Estimated by a model fitted to DFT

surrogate r2SCAN+rVV10 gives Au(001) on Ti-terminated Ti2AlN(0001) (211 MAX type) (remark: this method has passed no lab check, and failed one on pairs that react) a separation work of 4.43 J m-2.
surrogate r2SCAN+rVV10 predicts that GaN(11-20) (P63mc)/InS(100) (Pnnm) has an ideal work of separation (W_sep) of 0.79 J m-2.
surrogate r2SCAN+rVV10 predicts that W2C(111) (Pbcn)/V3Sb(100) (Pm-3n) has an ideal work of separation (W_sep) of 4.83 J m-2.
surrogate r2SCAN+rVV10 predicts that I41md NbAs(101) on P-3m1 Ta2C(10-10) has an ideal work of separation (W_sep) of 4.48 J m-2.
surrogate r2SCAN+rVV10 gives Pb(100) (Fm-3m)/ZnGeP2(100) (I-42d) (remark: this method failed a lab check: work of separation) an ideal work of separation (W_sep) of 0.77 J m-2.
surrogate r2SCAN+rVV10 predicts that Fd-3m C(100) on R-3 BaSnF6(01-12) has an ideal work of separation (W_sep) of 0.36 J m-2.
surrogate r2SCAN+rVV10 predicts that Au(100) (Fm-3m)/RbTbSe2(10-14) (R-3m) (remark: this method failed a lab check: work of separation) has an ideal work of separation (W_sep) of 0.84 J m-2.
surrogate r2SCAN+rVV10 predicts that Pmn21 Cu2MgSiS4(010) on C2221 Y3TaO7(110) has an ideal work of separation (W_sep) of 0.88 J m-2.
surrogate r2SCAN+rVV10 predicts that TaB2(10-12) (P6/mmm)/Nb5Se4(110) (I4/m) has an ideal work of separation (W_sep) of 2.05 J m-2.
surrogate r2SCAN+rVV10 predicts that NiCl2(0001) (R-3m)/C(100) (Fd-3m) has an ideal work of separation (W_sep) of 0.66 J m-2.
surrogate r2SCAN+rVV10 gives Ta(110) on N-terminated TaN(10−12) (tungsten carbide structure) (remark: this method has passed no lab check, and failed one on pairs that react) a separation work of 4.52 J m-2.
surrogate r2SCAN+rVV10 gives P6/mmm NdGa2(10-12) on I4/mcm Hf2Ge(101) an ideal work of separation (W_sep) of 2.53 J m-2.
surrogate r2SCAN+rVV10 predicts that PtSn(10-11) (P63/mmc)/Pd3Te2(110) (Cmcm) has an ideal work of separation (W_sep) of 2.19 J m-2.
surrogate r2SCAN+rVV10 predicts that PrAlO3(11-20) (R-3c)/LaAlO3(10-14) (R-3c) has an ideal work of separation (W_sep) of 3.69 J m-2.
surrogate r2SCAN+rVV10 predicts that CuSe2(010) (Pnnm)/CaTi2O4(001) (Cmcm) has an ideal work of separation (W_sep) of 1.54 J m-2.
surrogate r2SCAN+rVV10 gives Na(110) (Im-3m)/YPO4(110) (I41/amd) (remark: this method failed a lab check: work of separation) an ideal work of separation (W_sep) of 0.57 J m-2.
surrogate r2SCAN+rVV10 predicts that Ca3PN(110) (Pm-3m)/Rb2PtCl6(100) (Fm-3m) has an ideal work of separation (W_sep) of 0.99 J m-2.
surrogate r2SCAN+rVV10 gives Mo2N(001) (I41/amd)/LaS(100) (Fm-3m) an ideal work of separation (W_sep) of 1.71 J m-2.
surrogate r2SCAN+rVV10 predicts that I4/mcm Hf2Si(101) on Cmcm SrSn(010) has an ideal work of separation (W_sep) of 1.26 J m-2.
surrogate r2SCAN+rVV10 predicts that Fm-3m Ag(110) on I41/a BaWO4(001) (remark: this method failed a lab check: work of separation) has an ideal work of separation (W_sep) of 0.6 J m-2.
surrogate r2SCAN+rVV10 predicts that Au(111) (Fm-3m)/YRh2(100) (Fd-3m) has an ideal work of separation (W_sep) of 3.21 J m-2.
surrogate r2SCAN+rVV10 predicts that WSi2(001) (I4/mmm)/CaPtO3(001) (Cmcm) (remark: this method failed a lab check: work of separation) has an ideal work of separation (W_sep) of 2.01 J m-2.
surrogate r2SCAN+rVV10 predicts that CoGe(110) (C2/m)/TiSi2(001) (Fddd) has an ideal work of separation (W_sep) of 3.95 J m-2.
surrogate r2SCAN+rVV10 predicts that ZrSi2(010) (Cmcm)/Ba2ZnN2(001) (I4/mmm) (remark: this method failed a lab check: work of separation) has an ideal work of separation (W_sep) of 1.36 J m-2.
surrogate r2SCAN+rVV10 gives Ca3SiO(110) (Pnma)/ZnWO4(110) (P2/c) an ideal work of separation (W_sep) of 1.8 J m-2.
surrogate r2SCAN+rVV10 gives Pt(111) (Fm-3m)/LiGa(111) (Fd-3m) an ideal work of separation (W_sep) of 2.78 J m-2.
surrogate r2SCAN+rVV10 gives LiPb(10-11) (R-3m)/Al2O3(01-12) (R-3c) (remark: this method failed a lab check: work of separation) an ideal work of separation (W_sep) of 1.59 J m-2.
surrogate r2SCAN+rVV10 gives Fd-3m Ti2C(100) on I4/mmm NbPd3(001) an ideal work of separation (W_sep) of 3.95 J m-2.
surrogate r2SCAN+rVV10 gives LaTe(100) (Fm-3m)/Pd2Si(0001) (P-62m) an ideal work of separation (W_sep) of 1.83 J m-2.
surrogate r2SCAN+rVV10 gives Im-3m W(110) on Fm-3m BaSe(100) (remark: this method failed a lab check: work of separation) an ideal work of separation (W_sep) of 1.14 J m-2.
surrogate r2SCAN+rVV10 predicts that Rh(001) on KCl(001) (rock salt type) (remark: this method failed a lab check: a work of adhesion's change between two substrates) has a separation work of 0.58 J m-2.
surrogate r2SCAN+rVV10 predicts that P6/mmm LaGa2(0001) on Pm-3m NdCd(100) has an ideal work of separation (W_sep) of 2.51 J m-2.